Surrogate-model predictions

According to ML-predicted r2SCAN meta-GGA, interstitial As (As(i)) diffusion in SiC (silicon carbide) in F-43m (3C, charge state 0) has a migration barrier of 1.68 eV.